The following values are all machine-learning estimates of the named functional's results, rather than calculations or measurements. Some random noise has been added.

ML-HSE06 predicts the neutral-pair binding energy for substitutional Na on the In site and the Hf interstitial in adjacent positions in the In2O3 (Ia-3) lattice to be 5.94 eV.
In this work, the pair dissociation energy (energy needed to split the neutral pair into isolated neutral defects) for an empty S lattice site immediately neighbouring Ti at a site normally held by W in WS2 (P63/mmc) at the ML-HSE06 level is 0.9 eV.
For a system consisting of the first-neighbour pair formed by Se substituting for O and the Te-on-O substitution in BeO (P63mc) (remark: all defects neutral), the ML-HSE06 binding energy is 1.13 eV.
Checked the ML-HSE06 defect-pair binding energy (all species neutral, positive for attraction) for tetragonal SrTiO3 containing Ta substituting for Ti and La on the Ti sublattice as nearest neighbours and got 2.9 eV.
Result for interstitial F and the Nb_i defect side by side in rhombohedral LaAlO3, ML-HSE06 level, binding energy (energy released when two neutral defects form a neutral pair): 4.4 eV.
Method: ML-HSE06; property: complex binding energy (sum of the two neutral formation energies minus that of the neutral pair); structure: La substituting for Hf adjacent to the vanadium-on-Hf substitution in monoclinic HfO2; value: about 4.9 eV.
According to ML-HSE06, the binding energy for C at an interstitial site and substitutional Te on the O site on neighbouring sites in ZnO (P63mc) (remark: all defects neutral) equals 0.0 eV.
